Rough figures, taken from calculations and perturbed at random

Compound & Symmetry & Case & Method & Remark & Result \\
\hline
diamond cubic Si & Fd-3m & Au on Si's site next to Ge on Si's site & approximate hybrid DFT (HSE06) & - & complex binding energy ((Au$_\text{Si}$-Ge$_\text{Si}$)$^{+}$ from Au$_\text{Si}^{+}$ + Ge$_\text{Si}^{0}$, energy cost of separating the pair) -0.16 eV \\
monoclinic hafnium oxide & - & C$_\text{O}$-Nb$_\text{Hf}$ associate & approximate hybrid DFT (HSE06) & - & complex binding energy ((C$_\text{O}$-Nb$_\text{Hf}$)$^{3+}$ from C$_\text{O}^{2+}$ + Nb$_\text{Hf}^{+}$, energy cost of separating the pair) 0.91 eV \\
c-boron nitride & - & Mg$_\text{B}$-Mg$_\text{B}$ associate & approximate hybrid DFT (HSE06) & - & complex binding energy (neutral defects, energy cost of separating the pair) 0.77 eV \\
4H-silicon carbide & - & As$_\text{Si}$-S$_\text{C}$ associate & approximate hybrid DFT (HSE06) & - & complex binding energy ((As$_\text{Si}$-S$_\text{C}$)$^{3+}$ from As$_\text{Si}^{+}$ + S$_\text{C}^{2+}$, energy cost of separating the pair) -1.61 eV \\
HZO (HfZrO$_{4}$) & Pc & La$_\text{Zr}$-Sc$_\text{Hf}$ associate, ordered alloy & approximate hybrid DFT (HSE06) & the host may rearrange around La_Zr–Sc_Hf(+1); the host may rearrange around La_Zr(+1) & complex binding energy ((La$_\text{Zr}$-Sc$_\text{Hf}$)$^{+}$ from La$_\text{Zr}^{+}$ + Sc$_\text{Hf}^{0}$, energy cost of separating the pair) 1.1 eV \\
sapphire (alumina) & - & Cl$_\text{O}$-Si$_\text{Al}$ associate & approximate hybrid DFT (HSE06) & - & complex binding energy ((Cl$_\text{O}$-Si$_\text{Al}$)$^{2+}$ from Cl$_\text{O}^{+}$ + Si$_\text{Al}^{+}$, energy cost of separating the pair) -0.36 eV \\